Estimated by a model fitted to DFT

Task: estimate the ML-predicted r2SCAN+rVV10 result for a film of NiAl(110) on anti-anatase-type Mo2N(100) (remark: this method has passed no lab check, and failed one on pairs that react).
Answer: work of separation 2.99 J/m²

Task: estimate the ML-predicted r2SCAN+rVV10 result for a TiAl(001) [P4/mmm]/Ba2MgWO6(111) [Fm-3m] stack (remark: this method failed a lab check: work of separation).
Answer: work of separation 1.72 J/m²

Q: What does ML-predicted r2SCAN+rVV10 give for a Nb4O5(201) [P42/nmc]/Nd2O2Se(0001) [P-3m1] stack (remark: this method failed a lab check: work of separation)?
A: The work of separation is 1.82 J/m².

Task: estimate the ML-predicted r2SCAN+rVV10 result for a NbGa3(101) [I4/mmm]/ZrRu(100) [Pm-3m] stack.
Answer: work of separation 4.11 J/m²